Learned estimates of DFT results for real and hypothetical materials (not simulated directly).

With ML-r²SCAN, we obtain for PdYb₂Ge₆ [C2] a plasma frequency of 2.36 eV.

Calculations on CoTa₂C₂ [Cmmm] with ML-r²SCAN yield a plasma frequency of 3.43 eV.

With ML-r²SCAN, we obtain for V2Zn3Si [Cmmm] a plasma frequency of 2.59 eV.

Calculations on Be₂Zr₆C₇ [R3̄m] with ML-r²SCAN yield a r2SCAN plasma frequency of 3.16 eV.

Calculations on IrInZn₂ [Cmcm] with ML-r²SCAN yield a plasma frequency of 4.81 eV.

With ML-r²SCAN, we obtain for Au₃InMgHf₁₆Ca₃ [Pbam] a plasma frequency of 2.03 eV.

With ML-r²SCAN, we obtain for MoNbTi₂ [F4̄3m] a plasma frequency of 6.08 eV.

Calculations on Au₄RhMg₅ [P4/mmm] with ML-r²SCAN yield a plasma frequency of 6.88 eV.

Calculations on Sc₂F₄PtAs₃ [C2/m] with ML-r²SCAN yield a plasma frequency of 3.35 eV.

Calculations on ordered Ba₀.₅Sr₀.₅PtAs₂ [Amm2] with ML-r²SCAN yield a plasma frequency of 3.91 eV.

With ML-r²SCAN, we obtain for Ru₃Sn₄In₂Zr₁₈ [P6̄2m] a plasma frequency of 2.39 eV.

Calculations on PtFe₅ [P2₁/m] with ML-r²SCAN yield a plasma frequency of 5.56 eV.

Calculations on RuTa₃Ti₂ [P6₃/mmc] with ML-r²SCAN yield a plasma frequency of 2.88 eV.

With ML-r²SCAN, we obtain for Y₃SbPd₁₆Pt₃ [P1̄] a plasma frequency of 2.90 eV.

Calculations on Ir₂Zn₅MnSc₂Mg [P2/m] with ML-r²SCAN yield a plasma frequency of 3.22 eV.

With ML-r²SCAN, we obtain for In₇Si [Im3̄m] a plasma frequency of 8.52 eV.